Machine-learning estimates, not calculations

compound & method & remark & interfacial work of separation [J m⁻²] \\
\hline
YCu$_{5}$(11$\bar{2}$1) [P6/mmm]/RuB$_{2}$(001) [Pmmn] junction & ML-r2SCAN+rVV10 & - & 4 \\
P63/mmc Ho(10-10) on Cmcm ScGe2(010) & ML-r2SCAN+rVV10 & - & 3.19 \\
ZrCoBi(100) [F$\bar{4}$3m]/ThCl$_{4}$(001) [I4$_{1}$/amd] junction & ML-r2SCAN+rVV10 & - & 0.77 \\
SnF$_{4}$(001) [I4/mmm]/SrS(100) [Fm$\bar{3}$m] junction & ML-r2SCAN+rVV10 & - & 0.48 \\
CaO(100) [Fm$\bar{3}$m]/SrTe(100) [Fm$\bar{3}$m] junction & ML-r2SCAN+rVV10 & - & 0.57 \\
Fm-3m ThP(100) on F-43m ZnSe(110) & ML-r2SCAN+rVV10 & this method failed a lab check: work of separation & 0.7 \\
Bi$_{2}$Ru$_{2}$O$_{7}$(111) [Fd$\bar{3}$m]/FePt(101) [P4/mmm] junction & ML-r2SCAN+rVV10 & - & 1.85 \\
Cu$_{3}$Al(100) [Pmmn]/In(101) [I4/mmm] junction & ML-r2SCAN+rVV10 & - & 1.64 \\